Neural-network predictions (not first-principles results)

ML-r2SCAN+U and HSE06 gives Na2MnSi2O6 (space group Pnnm) a static permittivity of 6.6. ML-r2SCAN0 gives BeGe2Pb3O10 (space group C2/m) a static permittivity of 20.5. ML-HSEsol gives Cd<sub>2</sub>Hg<sub>2</sub>TeSe<sub>3</sub> (space group C2) a static permittivity of 14.8. ML-r2SCAN gives YScO3 (space group Pnma) a static permittivity of 26.3. ML-r2SCAN+U, with HSE06's ε∞ gives strontium metaniobate (space group C2/m) a static permittivity of 13.7. ML-r2SCAN predicts that ordered Mg<sub>0.5</sub>Zn<sub>0.5</sub>O (space group C2/m) has a static permittivity of 12.9. ML-r2SCAN+U and HSE06 gives FeIn(AsO<sub>4</sub>)<sub>2</sub> (space group I-4m2) a static permittivity of 17.4. ML-r2SCAN predicts that Li3AuTe2 (space group R32) has a static permittivity of 11.6. ML-r2SCAN+U and HSE06 gives AgZnNiF<sub>6</sub> (space group C2/c) a static permittivity of 6.6. ML-PBEsol+U predicts that CrMoO<sub>5</sub> (space group P-1) has a static permittivity of 14.9. ML-r2SCAN predicts that CuBaO<sub>2</sub> (space group R-3m) has a static permittivity of 10.9. ML-r2SCAN and HSE06 predicts that Ag2FeSiSe4 (space group Pc) has a static permittivity of 9.1. ML-r2SCAN+U and HSE06 gives KCdCrF<sub>6</sub> (space group P-31c) a static permittivity of 5.38. ML-r2SCAN and HSE06 predicts that BaMg<sub>3</sub>Pd<sub>2</sub>O<sub>6</sub> (space group R-3m) has a static permittivity of 13.1. ML-r2SCAN+U+rVV10 and HSE06 predicts that KInCl<sub>4</sub> (space group Pnna) has a static permittivity of 5.45. ML-r2SCAN+U and HSE06 predicts that Co<sub>2</sub>Pt<sub>3</sub>O<sub>8</sub> (space group P4<sub>3</sub>32) has a static permittivity of 9.3. ML-r2SCAN and r2SCAN+rVV10 gives CoAsS (space group P213) a static permittivity of 21.8. ML-r2SCAN+U, with HSE06's ε∞ gives Sr<sub>3</sub>CaMn<sub>8</sub>O<sub>16</sub> (space group I4<sub>1</sub>/amd) a static permittivity of 14.9. ML-r2SCAN predicts that K<sub>2</sub>MgMn<sub>3</sub>P<sub>9</sub> (space group P1) has a static permittivity of 16.3. ML-r2SCAN and r2SCAN+rVV10 predicts that Ba2P7Br (space group P21/m) has a static permittivity of 11.3. ML-r2SCAN gives LiNdTi<sub>2</sub>O<sub>6</sub> (space group Pmc2<sub>1</sub>) a static permittivity of 36.6. ML-r2SCAN predicts that KNa<sub>2</sub>Pb<sub>3</sub>Zn<sub>3</sub>Al<sub>3</sub>Se<sub>12</sub> (space group P2/m) has a static permittivity of 22.7. ML-r2SCANh gives Cu2Nb4O11 (space group Cc) a static permittivity of 64.7. ML-r2SCAN gives scandium arsenate (space group P1) a static permittivity of 11.0. ML-r2SCAN and r2SCAN+rVV10 gives Li2SiSe3 (space group Cmc21) a static permittivity of 7.2. ML-r2SCAN+U and HSE06 gives Y2Co(SO4)2(TeO3)2 (space group P-1) a static permittivity of 8.3. ML-r2SCAN predicts that (NO2)2(S3O10) (space group Cc) has a static permittivity of 5.09. ML-B3LYP predicts that Zn<sub>4</sub>TeMoS<sub>3</sub>O<sub>3</sub> (space group P1) has a static permittivity of 9.9. ML-r2SCAN+U and HSE06 predicts that YMoBr7 (space group P21/c) has a static permittivity of 7.7. ML-HSEsol gives BaMn<sub>2</sub>Sb<sub>4</sub>S<sub>2</sub>O<sub>20</sub> (space group C2) a static permittivity of 9.8. ML-r2SCAN and r2SCAN+rVV10 gives Zn<sub>2</sub>InHgPSe<sub>5</sub> (space group P2<sub>1</sub>/c) a static permittivity of 12.4. ML-r2SCAN gives barium zinc tungstate (space group Fm-3m) a static permittivity of 30.0.